largely disordered SrW/a-SiO₂ stack / ML-r2SCAN (remark: a learned potential made the glass; this method failed a lab check) / metal gate effective work function 2.8 eV
crystalline Hf₃NbC₄/a-ZrO₂ stack, interfacial oxygen 4.5 nm⁻² / ML-r2SCAN (remark: a learned potential made the glass; this method failed a lab check) / metal gate effective work function 3.5 eV
crystalline MoPtC₂/a-Al₂O₃ stack / ML-r2SCAN (remark: a learned potential made the glass; this method failed a lab check) / metal gate effective work function 4.6 eV
Lu/a-Al₂O₃ stack / ML-r2SCAN (remark: a learned potential made the glass; this method failed a lab check) / metal gate effective work function 3.4 eV
crystalline Ta₃ZrC₄/a-ZrO₂ stack, interfacial oxygen 7 nm⁻² / ML-r2SCAN (remark: a learned potential made the glass; this method failed a lab check) / metal gate effective work function 3.7 eV
Sc₃Nb/a-Al₂O₃ stack / ML-r2SCAN (remark: a learned potential made the glass; this method failed a lab check) / metal gate effective work function 3.4 eV
crystalline Zr3Ni on amorphous HfO2 / ML-r2SCAN (remark: a learned potential made the glass; this method failed a lab check) / metal gate effective work function 3.5 eV
crystalline W₃ZrN₄/a-SiO₂ stack / ML-r2SCAN (remark: a learned potential made the glass; this method failed a lab check) / metal gate effective work function 4.6 eV
Os₃Cu/a-ZrO₂ stack / ML-r2SCAN (remark: a learned potential made the glass; this method failed a lab check) / metal gate effective work function 4.4 eV
crystalline Zr₃RuN₄/a-HfO₂ stack / ML-r2SCAN (remark: a learned potential made the glass; this method failed a lab check) / metal gate effective work function 3.6 eV
AuCo/a-ZrO₂ stack, interfacial oxygen 4.5 nm⁻² / ML-r2SCAN (remark: a learned potential made the glass; this method failed a lab check) / metal gate effective work function 5.4 eV
Ba₃Pt/a-SiO₂ stack / ML-r2SCAN (remark: a learned potential made the glass; this method failed a lab check) / metal gate effective work function 2.8 eV
crystalline Zr₃MoC₄/a-ZrO₂ stack, interfacial oxygen 4.5 nm⁻² / ML-r2SCAN (remark: a learned potential made the glass; this method failed a lab check) / metal gate effective work function 3.6 eV
Ba3Y on amorphous ZrO2 / ML-r2SCAN (remark: a learned potential made the glass; this method failed a lab check) / metal gate effective work function 3.6 eV
Zn3Ru on amorphous HfO2 / ML-r2SCAN (remark: a learned potential made the glass; this method failed a lab check) / metal gate effective work function 3.7 eV
Pb₃W/a-HfO₂ stack / ML-r2SCAN (remark: a learned potential made the glass; this method failed a lab check) / metal gate effective work function 4.1 eV
crystalline Ti₃ZrN₄/a-HfSiO₄ stack, interfacial oxygen 7 nm⁻² / ML-r2SCAN (remark: a learned potential made the glass; this method failed a lab check) / metal gate effective work function 5.4 eV
crystalline Nb₃W/a-HfO₂ stack, interfacial oxygen 4.5 nm⁻² / ML-r2SCAN (remark: a learned potential made the glass; this method failed a lab check) / metal gate effective work function 4.0 eV
Bi₃Nb/a-Al₂O₃ stack, interfacial oxygen 7 nm⁻² / ML-r2SCAN (remark: a learned potential made the glass; this method failed a lab check) / metal gate effective work function 5.0 eV
crystalline Ta₃Be/a-Al₂O₃ stack, interfacial oxygen 4.5 nm⁻² / ML-r2SCAN (remark: a learned potential made the glass; this method failed a lab check) / metal gate effective work function 3.9 eV
crystalline W₃TiN₄/a-HfO₂ stack / ML-r2SCAN (remark: a learned potential made the glass; this method failed a lab check) / metal gate effective work function 4.2 eV
AlSi/a-ZrO₂ stack / ML-r2SCAN (remark: a learned potential made the glass; this method failed a lab check) / metal gate effective work function 3.7 eV
HfNi/a-Al₂O₃ stack, interfacial oxygen 7 nm⁻² / ML-r2SCAN (remark: a learned potential made the glass; this method failed a lab check) / metal gate effective work function 3.9 eV
largely disordered Zr₃Zn/a-ZrO₂ stack, interfacial oxygen 7 nm⁻² / ML-r2SCAN (remark: a learned potential made the glass; this method failed a lab check) / metal gate effective work function 3.6 eV
ZrGa/a-HfO₂ stack / ML-r2SCAN (remark: a learned potential made the glass; this method failed a lab check) / metal gate effective work function 3.6 eV
crystalline Pt₃Al/a-ZrO₂ stack / ML-r2SCAN (remark: a learned potential made the glass; this method failed a lab check) / metal gate effective work function 4.8 eV
Ta₃V/a-Al₂O₃ stack / ML-r2SCAN (remark: a learned potential made the glass; this method failed a lab check) / metal gate effective work function 3.8 eV
Bi3Ta on amorphous SiO2 / ML-r2SCAN (remark: a learned potential made the glass; this method failed a lab check) / metal gate effective work function 4.1 eV
HfMo on amorphous HfSiO4 / ML-r2SCAN (remark: a learned potential made the glass; this method failed a lab check) / metal gate effective work function 4.0 eV
crystalline HfTiC₂/a-SiO₂ stack / ML-r2SCAN (remark: a learned potential made the glass; this method failed a lab check) / metal gate effective work function 4.5 eV
largely disordered Y₃Mo/a-HfSiO₄ stack, interfacial oxygen 7 nm⁻² / ML-r2SCAN (remark: a learned potential made the glass; this method failed a lab check) / metal gate effective work function 3.6 eV
largely disordered AlTl on amorphous Al2O3 / ML-r2SCAN (remark: a learned potential made the glass; this method failed a lab check) / metal gate effective work function 3.6 eV